These notes report only estimates from a machine-learned model of what the named methods would give, not calculations or measurements. Some random noise has been added.

Within surrogate r2SCAN, the segregation energy (minimum dopant energy over interface sites minus its energy within the semiconductor) for Pt at an interstitial site placed at the Nb3Ga2-on-Si(110) interface (remark: an idealized interface) comes to -2.83 eV.
For Al(001) in contact with ZrO2(100) (polar orthorhombic hafnia structure) across an interface containing 0.77 ML of O (remark: this method failed a lab check: a work of adhesion's change between two substrates), the work of separation (relaxed separated slabs minus the joined interface, per unit area, with the impurity on its preferred side) at the surrogate r2SCAN+rVV10 level of theory is 2.0 J/m².
We consider one S atom in place of a host Ge atom placed at the ZrGe2 (C49)-on-Ge(110) interface (remark: an idealized interface), for which the surrogate r2SCAN bulk-to-interface transfer energy (dopant energy at the best interface site minus that in the semiconductor) is -3.1 eV.
Within the surrogate r2SCAN approximation, the segregation energy (final minus initial energy as the dopant leaves the semiconductor interior for the best interface site) for the P-on-Ge substitution at the junction of LaIr2 and Ge(001) (remark: an idealized interface) takes the value -1.58 eV.
